{"compound": "K(110) on YF3(001) (β-YF3 structure)", "method": "ML-r²SCAN+rVV10 with HSE06 band edges", "electron barrier [eV]": 2.32}
{"compound": "Ir(111) deposited on KTaO3(110)", "method": "ML-r²SCAN+rVV10 with HSE06 band edges", "electron barrier [eV]": 0.14}
{"compound": "Ga(010) on CaO(001) (rock salt structure)", "method": "ML-r²SCAN+rVV10 with HSE06 band edges", "electron barrier [eV]": 2.86}
{"compound": "Cr(110) deposited on LaOCl(001)", "method": "ML-r²SCAN+rVV10 with HSE06 band edges", "electron barrier [eV]": 1.39}
{"compound": "In(101) on LiAlO2(100) (γ-LiAlO2 structure)", "method": "ML-r²SCAN+rVV10 with HSE06 band edges", "electron barrier [eV]": 2.12}
{"compound": "Os(0001) deposited on ZnF2(100)", "method": "ML-r²SCAN+rVV10 with HSE06 band edges", "electron barrier [eV]": 2.23}
{"compound": "Pt(001) deposited on MoO3(100)", "method": "ML-r²SCAN+rVV10 with HSE06 band edges", "electron barrier [eV]": 0.39}
{"compound": "V(110) on SiC(110) (zinc blende structure)", "method": "ML-r²SCAN+rVV10 with HSE06 band edges", "electron barrier [eV]": 0.51}
{"compound": "RuAl(110) deposited on LiTaO3(10−10)", "method": "ML-r²SCAN+rVV10 with HSE06 band edges", "electron barrier [eV]": 1.41}
{"compound": "Sb(0001) on BP(110) (zinc blende structure)", "method": "ML-r²SCAN+rVV10 with HSE06 band edges", "electron barrier [eV]": 1.09}
{"compound": "TiN(001) deposited on BaO(001)", "method": "ML-r²SCAN+rVV10 with HSE06 band edges", "electron barrier [eV]": 0.32}
{"compound": "CuPd(110) deposited on TiO2-terminated SrTiO3(001)", "method": "ML-r²SCAN+rVV10 with HSE06 band edges", "electron barrier [eV]": 0.54}
{"compound": "Ir(001) deposited on La2SiO5(−101)", "method": "ML-r²SCAN+rVV10 with HSE06 band edges", "electron barrier [eV]": 3.43}
{"compound": "Cu(001) deposited on PbO(001)", "method": "ML-r²SCAN+rVV10 with HSE06 band edges", "electron barrier [eV]": 0.65}
{"compound": "Sr(001) deposited on β-gallia-type Ga2O3(010)", "method": "ML-r²SCAN+rVV10 with HSE06 band edges", "electron barrier [eV]": 0.34}
{"compound": "Ag(111) deposited on BaF2(111)", "method": "ML-r²SCAN+rVV10 with HSE06 band edges", "electron barrier [eV]": 3.62}